A Tl dopant on a Cd site in CdGeAs2 (cadmium germanium diarsenide) [I-42d] (at the chemical potential limit most favorable to the defect) was studied in ML-r²SCAN+rVV10 with HSE06 band edges (remark: further charges may be stable), where its formation energy with Fermi level in mid gap equals 0.3 eV. A dilute Pt impurity in Au (gold) [Fm-3m] was studied in ML-DFT (r2SCAN), where its heat of solution from its element equals 0.0 eV. Within ML-r²SCANh, Rb2CdSiTe2Se2 [Fmm2] (remark: without LO-TO splitting) is found to have a highest zone-center phonon of 398 cm-1. Within ML-HSE06 + spin-orbit coupling, In0.375Ga0.625As0.8125Sb0.1875/Al0.5Ga0.5As0.8125P0.1875 on InP(110) (remark: this method failed a lab check) is found to have an electron barrier from the first layer into the second of 0.5 eV. Zn0.6875Cd0.3125Se/Zn0.8125Cd0.1875Se0.5625Te0.4375 on GaAs(001) was studied in ML-HSE06 + spin-orbit coupling (remark: this method failed a lab check), where its electron barrier from the first layer into the second equals 0.4 eV. Within ML-DFT (r2SCAN), a (10-2)-oriented surface of Sc4Ti5C9 [C2/m] is found to have a work function of 4.0 eV. Within ML-r²SCAN+rVV10, MgHgPtO4 [Imma] is found to have a bulk modulus of 151 GPa. Within ML-r²SCAN+rVV10, Co2AgGeTeS5 [P63mc] is found to have a plasma frequency of 1.7 eV. Within ML-DFT (r2SCAN), a-(La2O3)0.576(TiO2)0.305(Al2O3)0.119 (remark: a learned potential made the glass) is found to have a static dielectric constant of 23. CsLa3O5 [Pmmm] was studied in ML-DFT (r2SCAN), where its shear modulus equals 26 GPa. RbTlCoCl4 [P21/m] was studied in ML-hybrid DFT (HSE06), where its estimated band gap equals 4.4 eV. Within ML-r²SCAN with HSE06 band edges, ZrNi2Si2 on AlGaSb2(001) (remark: this method failed a lab check) is found to have an electron barrier of 0.6 eV. ZrVSi in contact with InGaP2 (001) was studied in ML-r²SCAN with HSE06 band edges (remark: this method failed a lab check), where its electron barrier equals 0.7 eV. Within ML-DFT (r2SCAN), a dilute Mn solute in Ru [Im-3m] is found to have a heat of solution from its element of -0.2 eV. Within ML-DFT (r2SCAN), Hg3Er3S [P21/m] is found to have a resistivity at 300 K of 66 μΩ cm. the PdTe2 (0001)/GdGaO3 (001) contact was studied in ML-r²SCAN+rVV10 with HSE06 band edges (remark: this method failed a lab check; 4f levels left out), where its electron barrier equals 3.2 eV.